Surrogate-model predictions

At the estimated r2SCAN+rVV10 level, orthorhombic Rb2PtS2 (011) covered by rock-salt TbN (100) shows an interface separation energy of 0.49 J/m2.
According to estimated r2SCAN+rVV10, orthorhombic RuP2 (010) covered by orthorhombic LaRh (001) (remark: this method failed a lab check: work of separation) has an interface separation energy of 2.47 J/m2.
At the estimated r2SCAN+rVV10 level, cubic Dy2O3 (110) covered by antiperovskite Sr3BiN (110) shows an interface separation energy of 1.06 J/m2.
At the estimated r2SCAN+rVV10 level, enargite-type Cu3PSe4 (010) covered by orthorhombic Y3TaO7 (110) shows an interface separation energy of 0.81 J/m2.